Formula; Space group; Functional; Abbe number
K3AlCu3F12; I4/mmm; ML-r2SCAN shifted to the HSE06 gap; 42.6
Ra(BiF4)Cl; Fmmm; ML-r2SCAN shifted to the HSE06 gap; 38.3
Rb4La3YS8; R-3m; ML-r2SCAN shifted to the HSE06 gap + spin-orbit coupling; 14.1
BaCuMgF7; P21/c; ML-r2SCAN shifted to the HSE06 gap; 19.1
K6OF4; R-3c; ML-r2SCAN+rVV10 shifted to the HSE06 gap; 29.6
Y2TlInTe2O12; P321; ML-r2SCAN shifted to the HSE06 gap; 26.8
CeB2Se4Br; P-1; ML-r2SCAN+U shifted to the HSE06 gap; 23.3
C17H14ClNO; P21; ML-r2SCAN+rVV10 shifted to the HSE06 gap; 16.6